Rough figures, taken from calculations and perturbed at random

compound	space group	case	functional	remark	result
wurtzite GaN	-	S substituting for N adjacent to the N vacancy	approximate HSE06	-	binding energy with pair and constituents neutral 1.28 eV
monoclinic HfO2	P21/c	extra, interstitial F atom paired with a H interstitial	approximate HSE06	F_i–H_i can rearrange into a lower defect	+1/0 thermodynamic level (from VBM) 0.93 eV